Ti3Pb on amorphous ZrO2 was studied in ML-r²SCAN (remark: a learned potential made the glass), where its unrelaxed work of separation equals 2.67 J/m². Within ML-r2SCAN+rVV10, Na₂LiAlP₂ (Ibam) is found to have a bulk modulus of 41.7 GPa.